Estimates for ideal, clean interfaces

* Immm Ti₃B₄(001)/Pnnm copper diselenide (001) junction: ML-predicted r²SCAN+rVV10 ideal work of separation 3.23 J/m2
* P6̄m2 molybdenum phosphide (101̄0)/P2₁2₁2₁ germanium difluoride (011) junction: ML-predicted r²SCAN+rVV10 (remark: this method failed a lab check: work of separation) ideal work of separation 0.37 J/m2
* P6₃/mmc ruthenium(101̄1)/R3̄c Zr₃O(0001) junction: ML-predicted r²SCAN+rVV10 ideal work of separation 5.67 J/m2
* Cmcm CaAg(001)/R3̄m Ba₃As₂O₈(011̄2) junction: ML-predicted r²SCAN+rVV10 (remark: this method failed a lab check: work of separation) ideal work of separation 1.25 J/m2
* Fm3̄m ThGe(100)/Pnma nickel germanide (011) junction: ML-predicted r²SCAN+rVV10 ideal work of separation 1.93 J/m2
* Cmcm CrB(010) on P63/mmc Ti3Al(0001): ML-predicted r²SCAN+rVV10 ideal work of separation 5.1 J/m2
* R3̄m diyttrium carbide (0001)/Pnma platinum monogermanide (001) junction: ML-predicted r²SCAN+rVV10 ideal work of separation 2.93 J/m2
* I4/mcm ditantalum silicide (112)/P6₃/mmc zirconium(0001) junction: ML-predicted r²SCAN+rVV10 ideal work of separation 4.31 J/m2
* I4/mmm NbGa₃(112)/F4̄3m aluminum phosphide (110) junction: ML-predicted r²SCAN+rVV10 (remark: this method failed a lab check: work of separation) ideal work of separation 1.52 J/m2
* P3̄m1 Ni₂In₃(101̄0)/R3̄m PdCoO₂(0001) junction: ML-predicted r²SCAN+rVV10 ideal work of separation 3.72 J/m2
* I4₁/amd scandium vanadate (101)/Fm3̄m sodium fluoride (100) junction: ML-predicted r²SCAN+rVV10 ideal work of separation 0.75 J/m2
* Pm-3n V3Sb(100) on Fm-3m CoSi2(110): ML-predicted r²SCAN+rVV10 ideal work of separation 3.64 J/m2